| compound | space group | system | method | remark | result |
|---|---|---|---|---|---|
| CuBSe2 | Cm | - | ML-r2SCAN meta-GGA | - | r2SCAN electronic dielectric constant 8.5 |
| Dy2Cr7Co7Se7O10 | P21 | N on O's site | ML-DD-RSH-CAM | further charges may be stable; 4f levels left out | transition level ε(0/−) measured from the VBM 0.62 eV |
| cubic Mo₃Ga(100) on tetragonal AgInSe₂(101) | - | - | ML-r2SCAN+rVV10 with HSE06 band edges | this method failed a lab check | n-SBH -0.02 eV |
| La₆RhSb₂ | P6̄2m, hexagonal | neutral Sb vacancy, Sb-rich regime | ML-r2SCAN+rVV10 | - | defect formation energy 4.23 eV |
| a-Se₀.₄₇Sb₀.₃₂Te₀.₁₅Ge₀.₀₆ | - | - | ML-HSE06 hybrid DFT | a learned potential made the glass | predicted Eg (without band tails) 1.76 eV |
| cubic Mn-I boracite (Mn₃B₇O₁₃I) | - | - | ML-r2SCAN+U | - | mh* 19.0 mₑ |
| MgMoO3 | P4212 | - | ML-r2SCAN+rVV10 | - | predicted bandgap energy 0.44 eV |
| amorphous Te85La12Mg3 oxide | - | - | ML-r2SCAN meta-GGA | a learned potential made the glass | formation energy -1.71 eV per atom |
| Y₃BiIr₄O₁₄ | P1̄, triclinic | - | ML-r2SCAN meta-GGA | - | predicted bandgap energy 0.00 eV |
| RbCdCoTe5 | P-3m1 | - | ML-r2SCAN+rVV10 | - | formation energy from the elements -0.36 eV per atom |
| a-Hf₀.₄₂La₀.₂₇Al₀.₂₄Si₀.₀₇Ox | - | - | ML-r2SCAN with HSE06's shift | a learned potential made the glass; this method failed a lab check | predicted optical band gap (Tauc) 5.73 eV |
| amorphous silicon aluminum titanium oxynitride (Si₀.₇₃Al₀.₂₂Ti₀.₀₅O₀.₉₆₅N₀.₆₁₇) | - | - | ML-r2SCAN meta-GGA | a learned potential made the glass | formation energy -2.15 eV per atom |